Output of a DFT surrogate for materials that may not exist:

Calculations on amorphous Ge31Sb23Te46 with ML-r2SCAN+rVV10 (remark: a learned potential made the glass) yield an E of 27.0 GPa.

Calculations on the (001) surface plane of Hg₈Cd₃VTe₁₂ (P1, No. 1) with ML-r2SCAN+rVV10 yield a γ_surf of 0.30 J m-2.

Calculations on the point defect V_N in ZnAlNS (P6₃/mmc, No. 194) with ML-HSE (remark: further charges may be stable) yield a (0/+) thermodynamic transition level above the valence band edge of 3.00 eV.

Calculations on the (001) surface plane of Y₆GaBi₃P₃Se₆ (P4mm, No. 99) with ML-r²SCAN yield a γ_surf of 0.29 J m-2.